Values estimated by a neural network for real and hypothetical materials (not simulated directly)

[ML-r²SCAN with HSE06's shift] amorphous La90Zr10 oxynitride with 10% N (remark: a learned potential made the glass; this method failed a lab check): estimated E_Tauc = 3.43 eV
[ML-r²SCAN with HSE06's shift] Al2O3-TiO2-K2O-GeO2 glass (23.6 mol% GeO2, 22.2 mol% Al2O3 and 16.7 mol% K2O, balance TiO2) (remark: a learned potential made the glass; this method failed a lab check): estimated E_Tauc = 4.79 eV
[ML-r²SCAN with HSE06's shift] Si0.83Ba0.08Al0.05B0.04OxNy glass (N/(N+O) = 0.49) (remark: a learned potential made the glass; this method failed a lab check): estimated E_Tauc = 5.00 eV
[ML-r²SCAN with HSE06's shift] As5Ge17Sb11Te67 glass (remark: a learned potential made the glass; this method failed a lab check): estimated E_Tauc = 0.57 eV
[ML-r²SCAN with HSE06's shift] Si0.96Mg0.04OxNy glass (N/(N+O) = 0.48) (remark: a learned potential made the glass; this method failed a lab check): estimated E_Tauc = 5.15 eV
[ML-r²SCAN with HSE06's shift] Ag7Al5Se71Te17 glass (remark: a learned potential made the glass; this method failed a lab check): estimated E_Tauc = 0.89 eV
[ML-r²SCAN with HSE06's shift] Al2O3-Ga2O3-SnO2-WO3 glass (27 mol% WO3, 22 mol% Al2O3 and 19.9 mol% Ga2O3, balance SnO2) (remark: a learned potential made the glass; this method failed a lab check): estimated E_Tauc = 4.05 eV
[ML-r²SCAN with HSE06's shift] amorphous Si69Zr24B7 oxynitride with 45% N (remark: a learned potential made the glass; this method failed a lab check): estimated E_Tauc = 3.81 eV
[ML-r²SCAN with HSE06's shift] Al0.39Ti0.39Ta0.2La0.02OxNy glass (N/(N+O) = 0.46) (remark: a learned potential made the glass; this method failed a lab check): estimated E_Tauc = 3.28 eV
[ML-r²SCAN with HSE06's shift] K42S6Sb12Se40 glass (remark: a learned potential made the glass; this method failed a lab check): estimated E_Tauc = 2.01 eV
[ML-r²SCAN with HSE06's shift] Te0.7Zr0.3O2 glass (remark: a learned potential made the glass; this method failed a lab check): estimated E_Tauc = 3.72 eV
[ML-r²SCAN with HSE06's shift] SiO2-Al2O3-P2O5 glass (26.4 mol% Al2O3 and 12.5 mol% P2O5, balance SiO2) (remark: a learned potential made the glass; this method failed a lab check): estimated E_Tauc = 6.87 eV
[ML-r²SCAN with HSE06's shift] Ge14Sb7Se79 glass (remark: a learned potential made the glass; this method failed a lab check): estimated E_Tauc = 1.58 eV
[ML-r²SCAN with HSE06's shift] WO3-TiO2-SiO2 glass (29 mol% TiO2 and 19 mol% SiO2, balance WO3) (remark: a learned potential made the glass; this method failed a lab check): estimated E_Tauc = 4.13 eV
[ML-r²SCAN with HSE06's shift] Ge25Sb11Se64 glass (remark: a learned potential made the glass; this method failed a lab check): estimated E_Tauc = 1.55 eV
[ML-r²SCAN with HSE06's shift] Al2O3-P2O5-La2O3-CaO glass (23.4 mol% P2O5, 19.8 mol% CaO and 18 mol% La2O3, balance Al2O3) (remark: a learned potential made the glass; this method failed a lab check): estimated E_Tauc = 6.52 eV
[ML-r²SCAN with HSE06's shift] HfO2-ZrO2-TiO2-Y2O3 glass (28.9 mol% ZrO2, 12.8 mol% TiO2 and 7 mol% Y2O3, balance HfO2) (remark: a learned potential made the glass; this method failed a lab check): estimated E_Tauc = 4.48 eV
[ML-r²SCAN with HSE06's shift] La0.8Al0.16Hf0.04OxNy glass (N/(N+O) = 0.05) (remark: a learned potential made the glass; this method failed a lab check): estimated E_Tauc = 4.02 eV
[ML-r²SCAN with HSE06's shift] Sn0.92Ca0.08OxNy glass (N/(N+O) = 0.27) (remark: a learned potential made the glass; this method failed a lab check): estimated E_Tauc = 2.07 eV
[ML-r²SCAN with HSE06's shift] SiO2-B2O3-SrO-Y2O3 glass (28.6 mol% SrO, 18.8 mol% B2O3 and 11 mol% Y2O3, balance SiO2) (remark: a learned potential made the glass; this method failed a lab check): estimated E_Tauc = 6.47 eV
[ML-r²SCAN with HSE06's shift] amorphous Sb21Ge5Se74 (remark: a learned potential made the glass; this method failed a lab check): estimated E_Tauc = 1.31 eV
[ML-r²SCAN with HSE06's shift] TiO2-Nb2O5-Al2O3 glass (20.8 mol% Nb2O5 and 18.1 mol% Al2O3, balance TiO2) (remark: a learned potential made the glass; this method failed a lab check): estimated E_Tauc = 4.14 eV
[ML-r²SCAN with HSE06's shift] HfO2-TeO2-Bi2O3-BaO glass (21.6 mol% TeO2, 4.1 mol% BaO and 3.1 mol% Bi2O3, balance HfO2) (remark: a learned potential made the glass; this method failed a lab check): estimated E_Tauc = 4.12 eV
[ML-r²SCAN with HSE06's shift] amorphous Sb54Si15Te31 (remark: a learned potential made the glass; this method failed a lab check): estimated E_Tauc = 0.38 eV
[ML-r²SCAN with HSE06's shift] Nb2O5-B2O3 glass (47 mol% B2O3, balance Nb2O5) (remark: a learned potential made the glass; this method failed a lab check): estimated E_Tauc = 4.35 eV
[ML-r²SCAN with HSE06's shift] amorphous La51Ga49 oxide (remark: a learned potential made the glass; this method failed a lab check): estimated E_Tauc = 4.66 eV
[ML-r²SCAN with HSE06's shift] Sb55Se19Te26 glass (remark: a learned potential made the glass; this method failed a lab check): estimated E_Tauc = 0.50 eV
[ML-r²SCAN with HSE06's shift] amorphous In23Sb29Te31Se17 (remark: a learned potential made the glass; this method failed a lab check): estimated E_Tauc = 0.57 eV
[ML-r²SCAN with HSE06's shift] Al0.58Si0.42OxNy glass (N/(N+O) = 0.72) (remark: a learned potential made the glass; this method failed a lab check): estimated E_Tauc = 4.55 eV
[ML-r²SCAN with HSE06's shift] HfO2-Ta2O5-B2O3 glass (24.6 mol% Ta2O5 and 16.2 mol% B2O3, balance HfO2) (remark: a learned potential made the glass; this method failed a lab check): estimated E_Tauc = 4.95 eV
[ML-r²SCAN with HSE06's shift] Ge24S46Sb30 glass (remark: a learned potential made the glass; this method failed a lab check): estimated E_Tauc = 0.84 eV
[ML-r²SCAN with HSE06's shift] amorphous Te48Zn40Hf12 oxide (remark: a learned potential made the glass; this method failed a lab check): estimated E_Tauc = 3.79 eV